At the ML-HSEsol level, Cs4AgSn8TeBr3Cl16 (P1, no. 1) shows a predicted VBM–CBM gap of 2.96 eV.
At the ML-DFT-HSE06 level, RbGdMgSe3 (Cmcm, no. 63) shows a predicted VBM–CBM gap of 3.36 eV.
At the ML-DFT-HSE06 level, Na2NiTiO4 (P2/c, no. 13) shows a predicted VBM–CBM gap of 4.30 eV.
At the ML-DFT-HSE06 level, Bi7InS12 (Pm) shows a predicted VBM–CBM gap of 1.60 eV.
According to ML-DFT-HSE06, CuSn3Se2S2 (P-4, no. 81) has a predicted VBM–CBM gap of 0.00 eV.
According to ML-DFT-HSE06, Fr2CsCeF6 (Fm-3m, no. 225) has a predicted VBM–CBM gap of 3.39 eV.
According to ML-DFT-HSE06, molybdenum dinitride (Fd-3m, no. 227) has a predicted VBM–CBM gap of 0.84 eV.
At the ML-DFT-HSE06 level, C8H8O2 (P21/c, no. 14) shows a predicted VBM–CBM gap of 3.91 eV.
At the ML-DFT-HSE06 level, tantala (C2/c, no. 15) shows a predicted VBM–CBM gap of 4.75 eV.
At the ML-DFT-HSE06 level, NaAgMoO4 (Pnma) shows a predicted VBM–CBM gap of 3.96 eV.
According to ML-DFT-HSE06, TaSi38BC40 (Pmm2) has a predicted VBM–CBM gap of 2.01 eV.
According to ML-DFT-HSE06, Pb2CrTaO6 (R-3, no. 148) has a predicted VBM–CBM gap of 3.41 eV.
According to ML-DFT-HSE06, PbBi(OH)Os2·2H2O (Cm, no. 8) has a predicted VBM–CBM gap of 1.65 eV.
According to ML-DFT-HSE06, CaTiNiN2 (I-4m2, no. 119) has a predicted VBM–CBM gap of 0.49 eV.
According to ML-DFT-HSE06, HfNb3SiS4O7 (Cmmm) has a predicted VBM–CBM gap of 0.15 eV.
According to ML-DFT-HSE06, InHf9TaO21 (P-1, no. 2) has a predicted VBM–CBM gap of 2.44 eV.
According to ML-DFT-HSE06, AgCu3F9 (P21, no. 4) has a predicted VBM–CBM gap of 1.43 eV.
At the ML-DFT-HSE06 level, KNaLaAsWO8 (P-1) shows a predicted VBM–CBM gap of 5.40 eV.
According to ML-DFT-HSE06, Hf3PdB (Cmcm) has a predicted VBM–CBM gap of 0.00 eV.
At the ML-HSE06+D3 level, MoCuCdGeSe4 (Pm, no. 6) shows a predicted VBM–CBM gap of 0.66 eV.
At the ML-DFT-HSE06 level, K5Br4Cl (I4/m) shows a predicted VBM–CBM gap of 5.82 eV.
According to ML-DFT-HSE06, BaCuMg2S4 (Cmcm, no. 63) has a predicted VBM–CBM gap of 0.00 eV.
At the ML-DFT-HSE06 level, Sn2GeO4 (Cc) shows a predicted VBM–CBM gap of 2.43 eV.
According to ML-DFT-HSE06, Rb2CaAl3ZnF15 (P-1, no. 2) has a predicted VBM–CBM gap of 8.74 eV.